# ML estimates for possibly hypothetical materials (not first-principles results)

Within an ML model of a learned potential, amorphous Si-Y-Al-O-N (cation ratio Si:Y:Al = 84:10:6, N/(N+O) = 0.12) is found to have a volumetric mass density of 2.63 g/cc.